Task: estimate the ML-r²SCAN result for La2GaMn (No. 38).
Answer: transverse sound speed 1.72 km/s

Q: What does ML-r²SCAN give for Cu3Si3Ni24Mo2 (No. 12)?
A: The net moment is 0.131 μB per atom.